ML estimates for known or invented materials (not simulated directly):

Formula & Space group & Theory & Bulk modulus [GPa] \\
\hline
V5Cr4Si6W6C9 & P1 & ML-DFT-r2SCAN & 239 \\
TaFeN2 & P63/mmc & ML-DFT-r2SCAN & 269 \\
TaIn2Ga2Ag4 & P4/mmm & ML-DFT-r2SCAN & 93 \\
ordered Zr2Se0.25S0.75 & C2/m & ML-r2SCAN+rVV10 & 123 \\
Ca3V7Al2 & P4/mbm & ML-DFT-r2SCAN & 58 \\
SrRhSn4 & I4/mcm & ML-DFT-r2SCAN & 62 \\
FeAlRh2O6 & P-1 & ML-r2SCAN+U & 222 \\
MgMo2Si2 & P4/mbm & ML-DFT-r2SCAN & 187 \\
EuMg3(BF4)8 & P1 & ML-r2SCAN+rVV10 & 21.0 \\
P2Se3O11 & P21/c & ML-DFT-r2SCAN & 23.9 \\
Zr6Sc2Al12InGa4Pt & Cmmm & ML-DFT-r2SCAN & 110 \\
BeZnHg2S4 & Pm & ML-DFT (LDA) & 77 \\